Estimated by a model fitted to DFT

{"compound": "P63/mmc Pt2Si3(0001) on Imm2 Cu2GeTe3(010)", "method": "ML-predicted r²SCAN+rVV10", "work of separation [J/m²]": 1.07}
{"compound": "Ho (10-10) deposited on YGe3 (010)", "method": "ML-predicted r²SCAN+rVV10", "work of separation [J/m²]": 3.35}